compound; method; remark; result
β-Al0.5In0.5GaO3/β-Al1.5In0.5O3 on β-Al1.5In0.25Ga0.25O3(010); an ML model of a dielectric-dependent hybrid with spin–orbit coupling; this method failed a lab check; conduction band step from β-Al0.5In0.5GaO3 to β-Al1.5In0.5O3 0.97 eV
LaAl0.25In0.75O3/KNb0.5Sb0.5O3 heterojunction grown on Sr0.5Pb0.5HfO3(001); an ML model of a dielectric-dependent hybrid with spin–orbit coupling; this method failed a lab check; conduction band step from LaAl0.25In0.75O3 to KNb0.5Sb0.5O3 -1.52 eV
NaSbO3/La0.5Y0.5Al0.25Sc0.75O3 heterojunction grown on LaGa0.5Sc0.5O3(001); an ML model of a dielectric-dependent hybrid with spin–orbit coupling; this method failed a lab check; conduction band step from NaSbO3 to La0.5Y0.5Al0.25Sc0.75O3 3.91 eV
YScO3/PbTiO3 heterojunction grown on SrTiO3(001); an ML model of a dielectric-dependent hybrid with spin–orbit coupling; this method failed a lab check; conduction band step from YScO3 to PbTiO3 -3.29 eV